ML estimates for real and hypothetical materials (not first-principles results).

Task: estimate the ML-r2SCAN shifted to the HSE06 gap with spin–orbit coupling result for YBiNa2Se4 (space group No. 10).
Answer: η_max of an ideal 0.5 μm thick solar cell (direct transitions only) 19 %

Q: What does ML-r2SCAN shifted to the HSE06 gap give for SrPtAs2O8 (space group No. 1)?
A: The η_max of an ideal 0.5 μm thick solar cell (direct transitions only) is 1 %.

Q: What does ML-r2SCAN+rVV10 shifted to the HSE06 gap give for CeRb2As2S7 (space group No. 164)?
A: The η_max of an ideal 0.5 μm thick solar cell (direct transitions only) is 11 %.

Task: estimate the ML-r2SCAN+rVV10 shifted to the HSE06 gap result for H30C27N4O7 (space group P-1).
Answer: η_max of an ideal 0.5 μm thick solar cell (direct transitions only) 2 %